| Compound | Method | Valence-band edge of Cu2GeS3 above that of CuGaSe2 [eV] |
|---|---|---|
| Cu2GeS3 (010)/CuGaSe2 (101) heterostructure | ML-r²SCAN+rVV10 with HSE06 band edges | 0.1 |